# Approximate values from a learned model for real and hypothetical materials (not calculations)

At the ML-HSE06 level, the (111) surface of CaO (space group Fm-3m) (from the bulk band edges) shows an IP of 3.95 eV. At the ML-r2SCAN level, IrP4 (iridium phosphide) (space group No. 14) shows a bulk modulus K of 159 GPa. According to ML-r²SCAN+rVV10, Rb3Tl4Br7 (rubidium thallium bromide) (space group No. 65) has a conduction-band effective mass of 0.49 m0. At the ML-r²SCAN+rVV10 level, BiTa7O19 (bismuth tantalum oxide) (space group No. 188) shows a bulk modulus K of 190 GPa. At the ML-r2SCAN level, intermetallic RbCa4Cd8 (space group No. 139) shows an estimated bandgap of 0.00 eV. At the ML-r2SCAN level, the (103) face of intermetallic Ga2Cu (space group No. 139) shows a surface energy of 0.73 J/m². At the ML-HSE06 level, the (111) surface of MgBe5P4 (space group P2/m) (from the bulk band edges) shows an IP of 4.72 eV. At the ML model of the study of a defect (r²SCAN+rVV10, against HSE06's band edges) level, a vanadium interstitial defect in B1 K3 P2 (space group No. 127) (remark: further charges may be stable) shows a defect formation energy at mid-gap under the most favorable growth conditions of 2.69 eV. At the ML-r²SCAN on a learned potential's paths level, Cu vacancy migration in Cu (path: the easiest) shows an E_mig of 0.80 eV. According to ML-r2SCAN, the (102) face of intermetallic YAu6Cu2 (space group No. 123) has a workfunction of 4.52 eV. At the ML-r2SCAN level, Ba3Ta/a-ZrO2 (remark: a learned potential made the glass; this method failed a lab check) shows an eWF of 3.54 eV. According to ML-r²SCAN+rVV10, a-Si₀.₅₂B₀.₄₅Zr₀.₀₃O₁.₀₀₁N₀.₅₁₆ (remark: a learned potential made the glass) has an energy of formation of -2.11 eV atom⁻¹.